Machine-learning estimates, not calculations

Task: estimate the ML-r²SCAN+rVV10 result for NbTe4(100) on Ti9Se2(010).
Answer: work of interfacial separation 1.65 J m⁻²

Q: What does ML-r²SCAN+rVV10 give for YbIn(111) on ZrN(100)?
A: The work of interfacial separation is 1.66 J m⁻².

Task: estimate the ML-r²SCAN+rVV10 result for Bi2Ru2O7(110) on Th(110).
Answer: work of interfacial separation 6.1 J m⁻²

Q: What does ML-r²SCAN+rVV10 give for Sb(0001) on Ga(111)?
A: The work of interfacial separation is 0.71 J m⁻².

Q: What does ML-r²SCAN+rVV10 give for Cu3Al(001) on CuS(0001)?
A: The work of interfacial separation is 1.71 J m⁻².

Task: estimate the ML-r²SCAN+rVV10 result for the Sn-terminated Zr2SnC(0001)/NiAl(110) interface (remark: this method has passed no lab check, and failed one on pairs that react).
Answer: work of separation (WoS) 2.35 J m⁻²

Task: estimate the ML-r²SCAN+rVV10 result for Im-3m W(111) on Pm-3m PrMg(100).
Answer: work of interfacial separation 3.41 J m⁻²

Q: What does ML-r²SCAN+rVV10 give for Pm-3m BaSnO3(100) on P63/mmc LaSeF(10-10)?
A: The work of interfacial separation is 0.88 J m⁻².

Task: estimate the ML-r²SCAN+rVV10 result for LaH2(111) on YB12(111).
Answer: work of interfacial separation 3.36 J m⁻²

Q: What does ML-r²SCAN+rVV10 give for Bi2Ru2O7(110) on TiRu(110)?
A: The work of interfacial separation is 4.12 J m⁻².

Task: estimate the ML-r²SCAN+rVV10 result for Fm-3m Ag(111) on Pnma Ni3B(010).
Answer: work of interfacial separation 3.15 J m⁻²

Q: What does ML-r²SCAN+rVV10 give for YZn(111) on HfB2(10-11)?
A: The work of interfacial separation is 3.15 J m⁻².